This document contains no calculations or measurements, only machine-learned estimates of what each named method would give. Some random noise has been added.

Applied to a single Mo interstitial at the Gd3Si5 (AlB2 type with ordered vacancies)/SiGe(110) interface (remark: an idealized interface), ML-r2SCAN gives the interfacial segregation energy as -3.5 eV.
For a Li dopant on a La site next to a Pt dopant on a La site in A-La2O3, ML-HSE06 gives the binding energy of the complex for neutral pair from neutral constituents (positive means attraction) as about 0.1 eV.
In ML-HSE06, the defect-pair binding energy associated with a single Ti adatom directly beside the H adatom in monolayer WSe2 (remark: all defects neutral) is 1.7 eV.
Using ML-r²SCAN+rVV10, we find that the interfacial work of separation for CuPd(110) bonded to ZnGa2O4(001) with B impurities at 5.8e14 cm⁻² in between (remark: this method failed a lab check: a work of adhesion's change between two substrates) is 2.4 J/m2.
The entry for the Br_{Si}–Sc_{i} pair in zincblende SiGe (F-43m, No. 216, ordered alloy phase) records the ML-HSE06 E_bind for neutral defects (> 0 is attractive) as 2.46 eV.
Density functional theory with ML-r2SCAN puts the segregation energy (minimum dopant energy over interface sites minus its energy within the semiconductor) for an interstitial Cr atom at the boundary between Si(111) and a film of Pt (fcc) (remark: an idealized interface) at -2.2 eV.
For a system consisting of an Ag–Zn defect pair (Ag_Ge–Zn_Ge) in zinc-blende SiGe (alloy with ordered site occupancy), the ML-HSE06 association energy (positive means attraction) for neutral defects is about 0.80 eV.
